Machine-learning estimates for possibly hypothetical materials:

[ML-r2SCAN+rVV10] SrAg2AsS4 [I222], single S ↔ Ag site swap, charge: 0: energy to exchange two nearby atoms = 1.44 eV
[ML-r2SCAN] Pt4WC3 [P63/mmc]: shear modulus = 98 GPa
[ML-r2SCAN+rVV10] hexagonal zinc oxide (10-10) with a cubic scandium fluoride (110) overlayer, coincidence cell 4 (remark: this method failed a lab check): work of separation = 1.20 J/m²
[ML-r2SCAN with HSE06's shift] non-crystalline HfAlON (36 at.% Hf, 2.7 at.% Al, 31.9 at.% O and 29.4 at.% N) (remark: a learned potential made the glass; this method failed a lab check): predicted Tauc gap = 3.29 eV
[ML-r2SCAN+U] Lu2V2O7 [Fd-3m]: mean electron mass = 0.74 m_e
[ML-r2SCAN with HSE06 band edges] ScIn3 on 6H-SiC(0001) (remark: this method failed a lab check): electron barrier = 0.97 eV
[ML-r2SCAN] HoMoB4 [Pbam]: hole mass = 0.42 m_e
[ML-r2SCAN with HSE06 band edges] ordered Hf0.875Zr0.125O2 [P-1], manganese replacing hafnium, in the growth that favours it most (remark: further charges may be stable): formation energy with Fermi level in mid gap = 0.93 eV